* Y3CuAu3 (space group Imm2): ML-r²SCAN formation energy -0.75 eV/atom
* Ga2Co2Y (space group P4/nmm, tetragonal): ML-r²SCAN bulk modulus 110 GPa
* BaSi2B2O8 (space group Pnma), at 300 K: ML-r²SCAN isotopically pure lattice thermal conductivity 4.8 W/(m K)
* SiGe(110)–WIr interface: ML-r2SCAN with HSE06 band edges (remark: this method failed a lab check) electron barrier 0.73 eV
* TaZnO3F (space group P-1, triclinic), at 300 kelvin: ML-r²SCAN isotopically pure lattice thermal conductivity 3.15 W/(m K)
* MgF2(100) (P42/mnm)/InSb(111)A (F-43m): ML-r2SCAN+rVV10 with HSE06 band edges valence offset (film less substrate) -7.02 eV
* RuNi3Ga4Mn8 (space group P-6m2, hexagonal), neutral Ni vacancy defect, nickel chemical potential at its upper limit: ML-r²SCAN formation energy 1.13 eV
* In0.1875Al0.25Ga0.5625As/ZnSe on AlAs0.75P0.25(001): ML-HSE06 + spin-orbit coupling (remark: this method failed a lab check) hole barrier from the first layer into the second 0.90 eV
* amorphous Si-Al-Mg-O (cation ratio Si:Al:Mg = 51:36:13): an ML model of a learned potential density 2.48 g/cm³
* Pd3Pb3Bi4 (space group R-3), (21-31) surface: ML-r2SCAN+rVV10 work function 4.16 eV
* RhCoTeO6 (space group P-31c, trigonal): ML-r2SCAN+U plasma frequency 1.23 eV
* LiCuAl2S4 (space group Cmc21): ML-r2SCAN+rVV10 mean lattice thermal conductivity with one isotope of each element at 300 K by the Boltzmann equation in r2SCAN 7.9 W/(m K)
* amorphous Y-In-Zn-O (cation ratio Y:In:Zn = 44:34:22): ML-r2SCAN+rVV10 (remark: a learned potential made the glass) Young's modulus 105 GPa
* Cu2NdSi (space group Pnma, orthorhombic), (211) face: ML-r²SCAN work function 3.59 eV
* In2S3(001) (I41/amd)/BeSe(110) (F-43m): ML-r2SCAN+rVV10 with HSE06 band edges valence offset (film less substrate) -0.81 eV
* junction between In0.25Al0.5625Ga0.1875As and AlSb, pseudomorphic on GaAs(001): ML-HSE06 + spin-orbit coupling (remark: this method failed a lab check) electron barrier from the first layer into the second -0.27 eV